Surrogate-model predictions

Formula & Symmetry & Case & Functional & Result \\
\hline
o-HfO2 & Pca21 & substitutional Lu on the Hf site immediately neighbouring W substituting for Hf & ML-predicted HSE06 & complex binding energy for total charge -1 0.06 eV \\
α-quartz SiO2 & P3221 & C_Si-Na_Si pair & ML-HSE06 & binding energy (positive if they attract) (C_Si(0) + Na_Si(0) → C_Si–Na_Si(0)) 1.89 eV \\